Surrogate-model predictions

We ran surrogate DFT (r2SCAN) on migration of the Sc(Zn)–V(Zn) pair in ZnSe (charge state -1) and found that its migration barrier is 1.47 eV.
When Ga diffusing interstitially in CaF₂ (Fm3̄m, #225) (fluorite-type, charge state +1) is calculated with ML-predicted hybrid DFT (HSE06), the migration barrier is 1.21 eV.
When Sn migration by the interstitial mechanism in LiTaO3 (R3c) (rhombohedral, charge +4) is calculated with ML-estimated hybrid DFT (HSE06), the migration barrier is 3.04 eV.
We ran surrogate DFT (r2SCAN) on Cr diffusing interstitially in MgO (charge state 0) and found that its migration barrier is 0.61 eV.
We ran ML-estimated hybrid DFT (HSE06) on Mn diffusing interstitially in Si₃N₄ (P6₃/m, #176) (β-phase, charge state +3) and found that its migration barrier is 0.44 eV.
When Ge diffusing interstitially in BAs (F4̄3m, #216) (zinc-blende, charge state 0) is calculated with estimated hybrid DFT (HSE06), the migration barrier is 1.42 eV.
We ran ML-predicted DFT (r2SCAN) on Re migration by the vacancy mechanism in SiC (P63mc) (4H, on C's site, paired with a vacancy of C, charge +2) and found that its migration barrier is 5.03 eV.
We ran ML-DFT (r2SCAN) on vanadium diffusing interstitially in AlAs (charge state +1) and found that its migration barrier is 1.26 eV.
We ran ML-predicted DFT (r2SCAN) on migration of the C(N)–V(N) pair in AlN (charge state -2) and found that its migration barrier is 4.78 eV.
We ran ML-predicted hybrid DFT (HSE06) on Hf migration by the vacancy mechanism in GaSb (F-43m) (zinc-blende, on Ga's site, paired with a vacancy of Ga, charge -4) and found that its migration barrier is 2.09 eV.
When vanadium diffusing interstitially in LaAlO₃ (R3̄c, #167) (rhombohedral, charge state +5) is calculated with ML-estimated DFT (r2SCAN), the migration barrier is 2.72 eV.
We ran ML-predicted DFT (r2SCAN) on migration of the As(W)–V(W) pair in W and found that its migration barrier is 2.12 eV.
We ran surrogate hybrid DFT (HSE06) on Cr diffusing interstitially in Ga₂O₃ (C2/m, #12) (β-phase, charge state +2) and found that its migration barrier is 0.58 eV.
When migration of the Cr(C)–V(C) pair in TiC (Fm3̄m, #225) (rock-salt) is calculated with ML-predicted DFT (r2SCAN), the migration barrier is 4.7 eV.
We ran ML-estimated hybrid DFT (HSE06) on Ni diffusing interstitially in ZrO₂ (P4₂/nmc, #137) (tetragonal, charge state 0) and found that its migration barrier is 1.23 eV.
When B diffusing interstitially in ordered In₀.₅Ga₀.₅As (P4̄m2, #115) (ordered zinc-blende, charge state -1) is calculated with ML-estimated DFT (r2SCAN), the migration barrier is 1.04 eV.